Q: What does ML-HSE06+SOC give for the In0.375Ga0.625P0.25Sb0.75–In0.375Ga0.625As0.3125Sb0.6875 heterointerface, strained to InAs (001) (remark: this method failed a lab check)?
A: The band offset VBM(In0.375Ga0.625P0.25Sb0.75) − VBM(In0.375Ga0.625As0.3125Sb0.6875) is -0.02 eV.

Task: estimate the ML-r2SCAN result for Li2Ca2Si2O7 (P6122).
Answer: electron band mass 0.54 m_e

Task: estimate the ML-r2SCAN result for orthorhombic Ca2Y3Mg2Zn3In2Au2 (Amm2).
Answer: predicted bandgap energy 0.00 eV

Task: estimate the ML-r2SCAN result for monoclinic Co3Ru3Rh10 (P2_1).
Answer: bulk elastic modulus 264 GPa